Estimates for ideal, clean interfaces

When C2/m Nb2Se(001) on Pbam Ti9Se2(010) is calculated with estimated r2SCAN+rVV10, the work of separation is 1.7 J/m².
When the TiC(100) [Fm-3m]/Ba₃Nb₂O₈(0001) [R-3m] interface is calculated with estimated r2SCAN+rVV10 (remark: this method failed a lab check: work of separation), the work of separation is 0.4 J/m².
We ran estimated r2SCAN+rVV10 on I4/m Ti4O5(100) on Fm-3m NdTe(100) and found that its work of separation is 1.6 J/m².
We ran estimated r2SCAN+rVV10 on P42/mnm Ti2N(210) on Fm-3m HfO2(111) (remark: this method failed a lab check: work of separation) and found that its work of separation is 2.1 J/m².
We ran estimated r2SCAN+rVV10 on the TiTe₂(0001) [P-3m1]/Co(10-10) [P6₃/mmc] interface and found that its work of separation is 1.3 J/m².
We ran estimated r2SCAN+rVV10 on the RuAl(110)–OsB₂(210) interface (remark: this method has passed no lab check, and failed one on pairs that react) and found that its work of separation is 3.8 J/m².
When the Cu(111) [Fm-3m]/SnO(001) [P4/nmm] interface is calculated with estimated r2SCAN+rVV10 (remark: this method failed a lab check: work of separation), the work of separation is 1.3 J/m².
We ran estimated r2SCAN+rVV10 on the Mo₅Si₃(110) [I4/mcm]/TlSbTe₂(10-14) [R-3m] interface (remark: this method failed a lab check: work of separation) and found that its work of separation is 2.3 J/m².
When the Au(100) [Fm-3m]/Ti₂AlC(0001) [P6₃/mmc] interface is calculated with estimated r2SCAN+rVV10, the work of separation is 4.3 J/m².
When the NbIr₃(100) [Pm-3m]/Li₃NbO₄(100) [I-43m] interface is calculated with estimated r2SCAN+rVV10 (remark: this method failed a lab check: work of separation), the work of separation is 1.6 J/m².
When the HoHg(100) [Pm-3m]/Zr₃AlN(010) [Cmcm] interface is calculated with estimated r2SCAN+rVV10, the work of separation is 3.2 J/m².
When the SnTe(110) [Fm-3m]/Cu₃NbSe₄(110) [P-43m] interface is calculated with estimated r2SCAN+rVV10, the work of separation is 0.6 J/m².